Estimates for ideal, clean interfaces

{"compound": "P-3m1 Ti2O (01-11) grown on Pm-3m TiRu (100)", "method": "estimated r2SCAN+rVV10", "work of separation (WoS) [J/m²]": 4.25}